Task: estimate the ML-r²SCAN result for TaNbYON glass (19.2 at.% Ta, 8.8 at.% Nb, 4.6 at.% Y, 48.5 at.% O and 18.9 at.% N) (remark: a learned potential made the glass).
Answer: static relative permittivity 24.2

Task: estimate the ML-r²SCAN result for the (102) surface of Nb5SiB2 (space group I4/mcm).
Answer: workfunction 4.05 eV

Task: estimate the ML-r²SCAN result for the a-Al2O3/Sb3V interface (remark: a learned potential made the glass; this method failed a lab check).
Answer: effective work function (EWF) 4.62 eV

Q: What does ML-r2SCAN, quasi-harmonic to first order give for NbNi9As2 (space group P4/mmm, No. 123)?
A: The average linear CTE at 300 K (r2SCAN) is 12.1 ppm/°C.

Q: What does ML-r2SCAN+rVV10 give for Sb-Te-As-S glass (28 at.% Te, 22 at.% As and 14 at.% S, balance Sb) (remark: a learned potential made the glass)?
A: The modulus of elasticity is 23.4 GPa.

Q: What does ML-r²SCAN give for a RhO2/ZnS (110) Schottky junction?
A: The interfacial energy γ is -0.21 J m-2.

Task: estimate the ML-r²SCAN result for Zr3Al2Si (space group Cmcm).
Answer: free-carrier plasma frequency 3.30 eV

Task: estimate the ML-r2SCAN+rVV10 result for L12 VRh3 (110) on a hexagonal WSe2 (0001) substrate (remark: this method failed a lab check).
Answer: work of separation per unit area 1.37 J m-2

Q: What does ML-r2SCAN+U+rVV10 give for Hg2MoF8 (space group P-1, No. 2) (remark: without LO-TO splitting)?
A: The highest-frequency Γ mode without LO–TO splitting is 660 cm⁻¹.

Q: What does ML-r2SCAN+rVV10 give for Fr2CdS2 (space group Ibam, No. 72) (remark: without LO-TO splitting)?
A: The highest-frequency Γ mode without LO–TO splitting is 271 cm⁻¹.

Task: estimate the ML-r²SCAN result for the (010) face of CuHgO(SO4) (space group C2/c, No. 15).
Answer: IP 7.11 eV

Task: estimate the ML-r²SCAN result for Ba3Sr2CaAg6As6 (space group C2/c, No. 15) (absolute temperature 300 K).
Answer: isotope-pure lattice thermal conductivity (LTC) 1.01 W/(m·K)

Q: What does ML-HSE06 with spin–orbit coupling give for the interface of Ge0.03125Si0.96875 with Si0.8125Ge0.0625Sn0.125, coherently strained to (110)-oriented Si0.28125Ge0.71875 (remark: this method failed a lab check)?
A: The VBO (first layer relative to the second layer) is -0.23 eV.

Task: estimate the ML model of a dielectric-dependent hybrid with spin–orbit coupling result for SrSnO3/NaNbO3 on AgNbO3(001) (remark: this method failed a lab check).
Answer: CBO (second layer relative to the first layer) -0.70 eV

Q: What does ML-r²SCAN give for the a-HfSiO4/largely disordered Ru3Sr interface (remark: a learned potential made the glass)?
A: The rigid work of separation is 2.62 J m-2.

Q: What does ML-r²SCAN give for an amorphous SiO2/HfO2 gate stack with 75% Ba–25% Ag oxide dipole layer (remark: a learned potential made the glass; this method failed a lab check; the HfO2 is largely crystalline)?
A: The threshold voltage shift ΔVth is -1.344 V.

Q: What does ML-r²SCAN give for amorphous Al56Sb44 oxide (remark: a learned potential made the glass)?
A: The static relative permittivity is 11.5.

Q: What does ML-r2SCAN+rVV10 give for Pt(CH3)2Cl2 (space group P212121)?
A: The mh* is 6.5 m_0.

Q: What does an ML model of a learned potential give for As-S-Ge-Se glass (29 at.% S, 21 at.% Ge and 5 at.% Se, balance As)?
A: The density is 3.85 g cm⁻³.

Task: estimate the ML-r²SCAN result for a Sc3RuC4/O-terminated diamond (111) Schottky junction.
Answer: interfacial energy γ -5.79 J m-2

Q: What does ML-r2SCAN with HSE06 band edges give for a RhPb2/AlGaN2 (000-1) Schottky junction (remark: this method failed a lab check)?
A: The n-type Schottky barrier is 3.04 eV.

Q: What does an ML model of a dielectric-dependent hybrid with spin–orbit coupling give for the interface of PbTiO3 with Na0.5K0.5SbO3, coherently strained to (001)-oriented Sr0.5Ca0.5SnO3 (remark: this method failed a lab check)?
A: The VBO (first layer relative to the second layer) is 1.64 eV.

Q: What does ML-r²SCAN give for YMnRu (space group Imma)?
A: The free-carrier plasma frequency is 3.31 eV.

Q: What does ML-r²SCAN give for Y2Mg6Zr (space group P6/mmm, No. 191)?
A: The free-carrier plasma frequency is 3.40 eV.

Task: estimate the ML-r2SCAN+rVV10 result for tetragonal NbP (001) on a bct Pa (101) substrate, coincidence cell 3 (remark: this method failed a lab check).
Answer: work of separation per unit area 4.06 J m-2

Q: What does ML-r2SCAN+D3 give for amorphous As66Te31Se3 (remark: a learned potential made the glass)?
A: The formation energy is 0.12 eV atom⁻¹.

Q: What does ML-r2SCAN+rVV10 give for La2RhAgTe4 (space group R-3c)?
A: The free-carrier plasma frequency is 1.63 eV.

Q: What does ML-r²SCAN give for TiAu4Al3 (space group Pmmn, No. 59)?
A: The formation energy per atom is -0.42 eV atom⁻¹.

Task: estimate the ML-r2SCAN with HSE06 band edges result for a nitrogen substitutional on oxygen in SrB2O4 (space group Pbcn, No. 60) (remark: further charges may be stable).
Answer: acceptor ionization energy (−1/0) 3.05 eV

Task: estimate the ML-r2SCAN+rVV10 result for Ba3Cu3Bi4BAs (space group P42/m, No. 84) (remark: without LO-TO splitting).
Answer: highest-frequency Γ mode without LO–TO splitting 504 cm⁻¹

Q: What does ML-r²SCAN give for KNiUO3 (space group Cmcm)?
A: The predicted E_gap is 0.00 eV.

Q: What does ML-r2SCAN+rVV10 with HSE06 band edges give for Rh (111) on CdF2 (110)?
A: The n-type Schottky barrier is 1.06 eV.